These calculated values have been blurred a little, so none is exact.

Here the bulk-to-site segregation energy for the P-for-Si substitution at plane 5, site 1 (4-fold coordinated by Si) in a-Ti0.33Si0.67-on-Si contact sample 1 is given by approximate r2SCAN (VASP, relaxed) as -0.4 eV.
According to approximate HSE06 + spin-orbit coupling, the bulk-to-site segregation energy for the As-for-Si substitution at plane 2, site 1 (4-fold coordinated by Si) in a-Co0.50Si0.50-on-Si contact sample 2 equals about -1.2 eV.
Turning to Sn in a void of the film (site 1, with 1 Ti and 8 Si as neighbours) at a contact of amorphous Ti0.50Si0.50 on Si, sample 1, the approximate HSE06 + spin-orbit coupling bulk-to-site segregation energy amounts to about 0.02 eV.
Turning to P_Ge in the amorphous layer of the a-Ti0.33(Si,Ge)0.67/Si0.5Ge0.5 contact (sample 2, site 1, neighbors: 1 Ti + 4 Ge), the approximate HSE06 + spin-orbit coupling bulk-to-site segregation energy amounts to about -1.08 eV.
Here the bulk-to-site segregation energy for an atom of boron inserted among 3 Ti, 2 Ge and 4 Si neighbours in a void of the amorphous Ti0.50(Si,Ge)0.50 contact film on Si0.5Ge0.5 (sample no. 16, site no. 2) is given by approximate HSE06 + spin-orbit coupling as about -0.79 eV.
The approximate HSE06 + spin-orbit coupling bulk-to-site segregation energy for B for Si in plane 2 (site 2, with 4 Si as neighbours) at a contact of amorphous Ni0.50Si0.50 on Si, sample 3 is -0.6 eV.
Here the bulk-to-site segregation energy for Al for Si in plane 5 (site 3, with 4 Si as neighbours) at a contact of amorphous Ti0.50Si0.50 on Si, wide sample 3 is given by approximate HSE06 + spin-orbit coupling as about -1.09 eV.
For reference, the approximate r2SCAN (Ansatz, unrelaxed, k points: 4) bulk-to-site segregation energy for the B-for-Si substitution at plane 3, site 2 (4-fold coordinated by Si) in a-Ti0.50Si0.50-on-Si contact sample 26 is about -0.7 eV.
The value we adopt for the approximate r2SCAN (VASP, relaxed) bulk-to-site segregation energy of Se_Si in the film at the a-Ti0.50Si0.50/Si interface (sample 11, site 8, neighbors: 7 Ti, 2 Si) is -0.9 eV.
For the bulk-to-site segregation energy of wide sample 8 of an amorphous Ti0.50Si0.50 contact on Si with C at interstitial site 1 of the film (neighbours: 1 Ti, 1 Si), approximate r2SCAN (VASP, relaxed) yields about -0.8 eV.
Method: approximate r2SCAN (VASP, relaxed, k points: 6); property: bulk-to-site segregation energy; structure: B for Si in plane 5 (site 1, with 1 Ge and 3 Si as neighbours) at a contact of amorphous Ti0.33(Si,Ge)0.67 on Si0.5Ge0.5, sample 4; value: about -0.31 eV.
Approximate r2SCAN (Ansatz, on VASP's structure, k points: 4) puts the bulk-to-site segregation energy for the As-for-Si substitution at plane 4, site 1 (4-fold coordinated by Si) in a-Ti0.33Si0.67-on-Si contact sample 3 at about -0.1 eV.
The bulk-to-site segregation energy obtained with approximate r2SCAN (Ansatz, on VASP's structure) for Ga_Si in the film at the a-Ti0.50Si0.50/Si interface (sample 15, site 8, neighbors: 7 Ti, 2 Si) is about -0.4 eV.
